Output of a DFT surrogate for possibly hypothetical materials

ML-r2SCAN run on Ge3Mn3Zr2 (space group P-62c, No. 190), Ge_Mn + Mn_Ge antisite pair, charge: 0 finished: antisite pair formation energy (nearby sites) = 2.0 eV
ML-r2SCAN run on K2ScCrS4 (space group P2/m) finished: hole mass = 1.1 m_e
ML-r2SCAN run on Hf2NaS4 (space group Pmmn, No. 59) finished: predicted bandgap = 0.0 eV
ML-r2SCAN with HSE06 band edges run on interface between NbAu2 and InP(110) (remark: this method failed a lab check) finished: barrier height ΦBn = 0.4 eV
ML-r2SCAN run on La2O5Te (space group P21/c, No. 14), (001) face finished: surface energy = 0.5 J m-2
ML-r2SCAN+rVV10 run on amorphous Si0.77Sb0.06Se0.17 (remark: a learned potential made the glass) finished: elastic modulus (E) = 71 GPa
ML-r2SCAN+rVV10 run on P-6m2 WC(10-10) on Fm-3m PbTe(110) (remark: this method failed a lab check) finished: work of separation = 1.1 J m-2
ML-r2SCAN+rVV10 run on amorphous Nb63Ru25Ti12 oxide (remark: a learned potential made the glass) finished: mass density ρm = 4.6 g/cm3